Estimates for ideal, clean interfaces

Calculations on Fm-3m Cu(100) on Cmcm TiSi2(021) with ML-estimated r2SCAN+rVV10 yield a work of separation of 3.03 J/m².

With ML-estimated r2SCAN+rVV10, we obtain for the NdPt2 (110) [Fd-3m]/CsBr (110) [Pm-3m] interface (remark: this method failed a lab check: work of separation) a work of separation of 0.73 J/m².

Calculations on the Mo3Ga (111) [Pm-3n]/ZrGe (001) [Pnma] interface with ML-estimated r2SCAN+rVV10 yield a work of separation of 3.53 J/m².

Calculations on the ZrB2 (10-11) [P6/mmm]/CdTe (100) [F-43m] interface with ML-estimated r2SCAN+rVV10 (remark: this method failed a lab check: work of separation) yield a work of separation of 1.7 J/m².

With ML-estimated r2SCAN+rVV10, we obtain for the PrHg (111) [Pm-3m]/ScNi2 (111) [Fd-3m] interface a work of separation of 2.71 J/m².

Calculations on an Al (001) coating on V2O5 (001) with ML-estimated r2SCAN+rVV10 (remark: this method failed a lab check: a work of adhesion's change between two substrates) yield a work of separation of 2.21 J/m².

Calculations on a Ti (0001) coating on W5Si3 (101) with ML-estimated r2SCAN+rVV10 (remark: this method has passed no lab check, and failed one on pairs that react) yield a work of separation of 4.91 J/m².

Calculations on the LaSe (100) [Fm-3m]/FeAs2 (010) [Pnnm] interface with ML-estimated r2SCAN+rVV10 (remark: this method failed a lab check: work of separation) yield a work of separation of 1.47 J/m².

With ML-estimated r2SCAN+rVV10, we obtain for the YCu5 (10-10) [P6/mmm]/BaPd (010) [Cmcm] interface a work of separation of 1.5 J/m².

With ML-estimated r2SCAN+rVV10, we obtain for the MoO3 (100) [Pnma]/CaSe (100) [Fm-3m] interface a work of separation of 0.42 J/m².

Calculations on the Hf2S (10-12) [P63/mmc]/Hf3Si2 (100) [P4/mbm] interface with ML-estimated r2SCAN+rVV10 yield a work of separation of 3.37 J/m².

Calculations on the AlInN2 (010) [Pmc21] [wurtzite (10-10)]/Nb2O5 (100) [C2/c] interface with ML-estimated r2SCAN+rVV10 yield a work of separation of 1.19 J/m².

Calculations on an Al3Sc (111) coating on SrF2 (110) with ML-estimated r2SCAN+rVV10 (remark: this method failed a lab check: a work of adhesion's change between two substrates) yield a work of separation of 0.5 J/m².

Calculations on the Sr (0001) [P63/mmc]/LaSeF (0001) [P63/mmc] interface with ML-estimated r2SCAN+rVV10 (remark: this method failed a lab check: work of separation) yield a work of separation of 1.18 J/m².

Calculations on the Pb (111) [Fm-3m]/KAuO2 (010) [Pmmm] interface with ML-estimated r2SCAN+rVV10 (remark: this method failed a lab check: work of separation) yield a work of separation of 0.21 J/m².

Calculations on a Ru (0001) coating on Li3PO4 (110) with ML-estimated r2SCAN+rVV10 (remark: this method failed a lab check: a work of adhesion's change between two substrates) yield a work of separation of 0.8 J/m².

With ML-estimated r2SCAN+rVV10, we obtain for a Ce (001) coating on Ti-terminated Ti2AlN (0001) (remark: this method has passed no lab check, and failed one on pairs that react) a work of separation of 2.9 J/m².

With ML-estimated r2SCAN+rVV10, we obtain for the ZrRh3 (100) [Pm-3m]/LaAlO3 (01-12) [R-3c] interface (remark: this method failed a lab check: work of separation) a work of separation of 1.83 J/m².

With ML-estimated r2SCAN+rVV10, we obtain for the B6O (0001) [R-3m]/KErTe2 (0001) [R-3m] interface a work of separation of 0.56 J/m².

With ML-estimated r2SCAN+rVV10, we obtain for the LaSn3 (110) [Pm-3m]/CdF2 (111) [Fm-3m] interface (remark: this method failed a lab check: work of separation) a work of separation of 1.25 J/m².

Calculations on the SrWO4 (001) [I41/a]/CaMnO3 (010) [Pnma] interface with ML-estimated r2SCAN+rVV10 yield a work of separation of 1.5 J/m².

Calculations on P21/m Ta2Se3(10-1) on Fm-3m Rh2P(111) with ML-estimated r2SCAN+rVV10 yield a work of separation of 1.07 J/m².

Calculations on P63/mmc Ru(10-10) on P63/mmc TiSe(10-10) with ML-estimated r2SCAN+rVV10 yield a work of separation of 3.33 J/m².

Calculations on the TiO2 (100) [P42/mnm]/SrMg2Sb2 (10-11) [P-3m1] interface with ML-estimated r2SCAN+rVV10 yield a work of separation of 0.64 J/m².

With ML-estimated r2SCAN+rVV10, we obtain for the BiO2 (100) [C2/c]/RuAl2 (111) [Fddd] interface a work of separation of 4.28 J/m².

With ML-estimated r2SCAN+rVV10, we obtain for the Ni2Si (101) [Pnma]/NdCd (111) [Pm-3m] interface a work of separation of 2.9 J/m².

Calculations on P-6m2 MoC(11-20) on Pm-3m ZrIr3(111) with ML-estimated r2SCAN+rVV10 yield a work of separation of 5.27 J/m².

With ML-estimated r2SCAN+rVV10, we obtain for the ZrOS (110) [P213]/HgCdTe2 (100) [P-4m2] [zincblende (110)] interface a work of separation of 0.42 J/m².

With ML-estimated r2SCAN+rVV10, we obtain for the LaRh (010) [Cmcm]/CsBr (110) [Pm-3m] interface (remark: this method failed a lab check: work of separation) a work of separation of 0.46 J/m².

Calculations on the SrPd2 (111) [Fd-3m]/YCu5 (10-10) [P6/mmm] interface with ML-estimated r2SCAN+rVV10 yield a work of separation of 2.19 J/m².

Calculations on the La (0001) [P63/mmc]/LiBr (100) [Fm-3m] interface with ML-estimated r2SCAN+rVV10 (remark: this method failed a lab check: work of separation) yield a work of separation of 0.44 J/m².

Calculations on Fm-3m Cu(110) on Pa-3 MgTe2(110) with ML-estimated r2SCAN+rVV10 (remark: this method failed a lab check: work of separation) yield a work of separation of 1.72 J/m².